compound & theory & remark & static dielectric constant \\
\hline
amorphous Lu35Ga15Te50 & ML-r²SCAN & a learned potential made the glass & 17.7 \\
amorphous B45Si34K21 oxide & ML-r²SCAN & a learned potential made the glass & 4.92 \\
amorphous Te$_{33}$Ge$_{45}$Sn$_{22}$ & ML-r²SCAN & a learned potential made the glass & 36.5 \\
amorphous Zn54Hf20Si17Al9 oxynitride with 67% N & ML-r²SCAN & a learned potential made the glass & 15.3 \\